Machine-learning estimates for known or invented materials

With ML-DFT-r2SCAN, we obtain for tetragonal Li$_{3}$Be$_{3}$As$_{2}$P in P4/nmm, #129 an electronic permittivity by r2SCAN of 8.1. Calculations on monoclinic scandium tantalate (ScTaO$_{4}$) in P2/c, #13 with ML-DFT-HSE06 yield an electronic permittivity of 4.26. With ML-r2SCAN and r2SCAN+rVV10, we obtain for tetragonal InSiS$_{3}$ in I4/mcm, #140 an electronic permittivity of 6.22. Calculations on SrBrF in P4/nmm with ML-r2SCAN and r2SCAN+rVV10 yield an electronic permittivity of 3.01. With ML-DFT-r2SCAN, we obtain for monoclinic ordered AcBiTe$_{1.5}$S$_{1.5}$ in Cc, #9 an electronic permittivity by r2SCAN of 11.7. With ML-DFT-HSE06, we obtain for orthorhombic CsYMnS$_{3}$ (cesium yttrium manganese sulfide) in Cmcm, #63 an electronic permittivity of 4.42. With ML-DFT-HSE06, we obtain for monoclinic MgNb$_{6}$Zn$_{2}$F$_{36}$ (magnesium niobium zinc fluoride) in P2/m, #10 an electronic permittivity of 2.18. Calculations on Zn3V2O8 in Cmcm with ML-DFT-r2SCAN yield an electronic permittivity of 4.51. With ML-DFT-HSE06, we obtain for orthorhombic ordered Hf$_{0.5}$Zr$_{0.5}$O$_{2}$ in Cmmm, #65 an electronic permittivity of 4.21. Calculations on monoclinic CaAu$_{2}$F$_{8}$ (calcium gold fluoride) in P2$_{1}$/c, #14 with ML-DFT-r2SCAN yield an electronic permittivity of 2.54. With ML-DFT-HSE06, we obtain for triclinic Y$_{2}$MoO$_{4}$(SeO$_{3}$)$_{2}$ in P$\bar{1}$, #2 an electronic permittivity of 3.61. Calculations on tetragonal ordered Mg$_{0.75}$Cd$_{0.25}$Se$_{0.125}$S$_{0.875}$ in P$\bar{4}$m2, #115 with ML-DFT-r2SCAN yield an electronic permittivity of 4.21. With ML-DFT-r2SCAN, we obtain for K3TaSe3S in R3m an electronic permittivity by r2SCAN of 3.69. With ML-DFT-HSE06, we obtain for orthorhombic Sr$_{2}$CaWN$_{4}$ (strontium calcium tungsten nitride) in Pmn2$_{1}$, #31 an electronic permittivity of 4.44. Calculations on orthorhombic tetraindium tritelluride (In$_{4}$Te$_{3}$) in Pnnm, #58 with ML-r2SCAN and r2SCAN+rVV10 yield an electronic permittivity of 16.5. With ML-HSE06, on the structure from optB86b-vdW, we obtain for AlSiSe3 in R-3 an electronic permittivity in HSE06 of 6.75.